Output of a DFT surrogate for materials that may not exist:

At the ML-r²SCAN level, Si and Ru on each other's sites in RuSi2 [P6222] (charge: 0) shows an energy required to interchange two atoms on nearby lattice sites of 3.9 eV.